MgWO4 (P2/c, No. 13), at T = 300 K; ML-r²SCAN; ρc_v: 2.72 MJ/(m³ K)
Ca2Sn7O16 (R-3), at 300 K; ML-r²SCAN; ρc_v: 2.40 MJ/(m³ K)
Mg2Fe3O10 (C2/c), at 300 K; ML-r2SCAN+U+rVV10; ρc_v: 2.89 MJ/(m³ K)
BiGeF7 (P21, No. 4), at T = 300 K; ML-r²SCAN; ρc_v: 2.49 MJ/(m³ K)
PtSiSb (Pbca, No. 61), at T = 300 K; ML-r²SCAN; ρc_v: 1.95 MJ/(m³ K)
Na2CdSiS4 (I-4, No. 82), at T = 300 K; ML-r²SCAN; ρc_v: 1.54 MJ/(m³ K)
H6SiO4(SO4) (I41/amd, No. 141), at T = 300 K; ML-r²SCAN; ρc_v: 2.12 MJ/(m³ K)
Ga2S3 (Imm2, No. 44), at T = 300 K; ML-r2SCAN+rVV10; ρc_v: 1.69 MJ/(m³ K)